Task: estimate the ML-DFT (r2SCAN) result for intermetallic NbMn2Pt3 in R-3m, rhombohedral.
Answer: predicted band gap 0.00 eV

Q: What does ML-DFT (r2SCAN) give for melt-quenched amorphous Ti0.63Al0.28Si0.09O1.86 (remark: a learned potential made the glass)?
A: The formation energy is -2.94 eV/atom.

Q: What does ML-HSE06+SOC give for the GeSn (Sn content 6.25%)/MgS heterojunction grown on Si0.75Ge0.25(110) (remark: this method failed a lab check)?
A: The electron barrier from the first layer into the second is 0.61 eV.

Q: What does ML-DFT (r2SCAN) give for scandium bismuth oxide (ScBiO3) in P21/c, monoclinic?
A: The electronic permittivity is 5.19.

Task: estimate the ML-DFT (r2SCAN) result for a (110)-oriented surface of intermetallic SrCuSn6 in P4/mmm, tetragonal.
Answer: surface energy 0.41 J/m2

Task: estimate the ML-DFT (r2SCAN) result for melt-quenched amorphous SiScOxNy (Si:Sc = 64:36, O:N = 95:5) (remark: a learned potential made the glass).
Answer: predicted gap with tail states 3.80 eV

Task: estimate the ML-DFT (r2SCAN) result for a-Co0.51Hf0.26Ta0.08Si0.15 (remark: a learned potential made the glass).
Answer: density 11.31 g/cm³

Q: What does an ML model of a learned potential give for melt-quenched amorphous Ge0.14Si0.11As0.13Se0.39S0.23?
A: The density is 3.28 g/cm³.

Q: What does an ML model of the study of a defect (r2SCAN, against HSE06's band edges) give for Sn on Se's site in MgZn3Se4 in P-43m (remark: further charges may be stable)?
A: The defect's formation energy in mid-gap, under the growth that favours it is 2.67 eV.

Task: estimate the ML-DFT (r2SCAN) result for orthorhombic Gd2TiO5 (temperature: 300).
Answer: mean lattice thermal conductivity with one isotope of each element at 300 K by the Boltzmann equation in r2SCAN 6.5 W/(m K)

Q: What does ML-r2SCAN+rVV10 give for Li3Ga18Si3Ge in Imm2?
A: The predicted band gap is 0.05 eV.

Q: What does ML-r2SCAN+U give for the Ca_Sr + Sr_Ca antisite pair in calcium strontium oxide (CaSrO3) in Pnma, orthorhombic (charge: 0)?
A: The energy to exchange two nearby atoms is 0.43 eV.

Q: What does ML-HSE06+SOC give for the InGaP (In content 81.25%)/InGaAs (In content 6.25%) heterojunction grown on GaAs(001) (remark: this method failed a lab check)?
A: The electron barrier from the first layer into the second is 0.00 eV.

Task: estimate the ML model of a learned potential result for melt-quenched amorphous Ge0.29Te0.54Se0.17.
Answer: density 5.01 g/cm³

Task: estimate the ML model of the study of a defect (r2SCAN+rVV10, against HSE06's band edges) result for interstitial hydrogen (H_i) in lithium silver arsenide (Li7Ag2As3) in P63cm, hexagonal (remark: further charges may be stable).
Answer: defect's formation energy in mid-gap, under the growth that favours it 1.21 eV

Task: estimate the ML-DFT (r2SCAN) result for Ti and N on each other's sites in Ti2ON2 in Iba2 (charge: 0).
Answer: energy to exchange two nearby atoms 7.14 eV

Task: estimate the ML-DFT (r2SCAN) result for a (001)-oriented surface of lead copper scandium sulfide (PbCuScS3) in Cmcm, orthorhombic.
Answer: ionization energy 4.81 eV

Task: estimate the ML-DFT (r2SCAN) result for strontium platinum magnesium antimonide (Sr2Pt4MgSb3) in P-4m2, tetragonal.
Answer: energy of formation -0.90 eV/atom

Q: What does ML-DFT (r2SCAN) give for a (110)-oriented surface of manganese tantalum oxide (MnTa2O6) in P42/mnm, tetragonal?
A: The surface energy is 0.97 J/m2.

Q: What does ML-r2SCAN+rVV10 with HSE06 band edges give for oxygen on the phosphorus site (O_P) in ordered InAs0.25P0.75 in P-43m, cubic (remark: further charges may be stable)?
A: The transition level above valence band (0/-1) is 1.14 eV.

Task: estimate the ML model of the study of adsorption in HSE06+D4 (starting from r2SCAN's structures) result for a (110)-oriented surface of intermetallic WRhPt6 in I4/mmm, tetragonal.
Answer: adsorption energy of H by HSE06+D4 -0.80 eV

Task: estimate the ML-r2SCAN with HSE06 band edges result for the Nb3Ge/3C-SiC(110) interface (remark: this method failed a lab check).
Answer: electron barrier 0.43 eV

Q: What does ML-DFT (r2SCAN) give for amorphous Ni93Y7 oxide (remark: a learned potential made the glass)?
A: The static dielectric constant is 13.1.

Task: estimate the ML-DFT (r2SCAN) result for ordered BaHf0.25Zr0.5Ti0.25O3 in Cc, monoclinic.
Answer: bulk modulus 156 GPa

Task: estimate the ML-r2SCAN+rVV10 result for C12H6O4·2H2O in P-1, triclinic.
Answer: mean electron mass 4.4 m_e

Task: estimate the ML-DFT (r2SCAN) result for a (310)-oriented surface of thallium mercury fluoride (TlHgF3) in Pm-3m, cubic.
Answer: surface energy 0.24 J/m2

Task: estimate the ML-hybrid DFT (HSE06) result for a neutral tellurium-site vacancy (V_Te) in potassium silver hafnium telluride (KAgHfTe3) in P21/m, monoclinic (Te-rich limit).
Answer: defect formation energy 1.94 eV

Q: What does ML-r2SCAN+U give for Co2 O8 P2 Sr1 in P-1, triclinic (for T = 300 K)?
A: The isotopically pure lattice thermal conductivity is 2.01 W/(m K).

Task: estimate the ML-DFT (r2SCAN) result for Y7Mg2Si2P2C2 in R-3m.
Answer: energy of formation -0.81 eV/atom

Q: What does ML-r2SCAN with hybrid band edges give for amorphous B0.7Si0.3O1.65 on 4H-SiC (remark: a learned potential made the glass; this method failed a lab check)?
A: The electron barrier is 3.70 eV.

Q: What does ML-r2SCAN+rVV10 give for potassium sodium praseodymium carbide (KNa2Pr3C12) in P4/nbm, tetragonal?
A: The mean electron mass is 0.54 m_e.

Q: What does ML-r2SCAN+rVV10 with HSE06 band edges give for monolayer SnSe2 on Sn(100) (remark: this method failed a lab check)?
A: The electron barrier is 0.06 eV.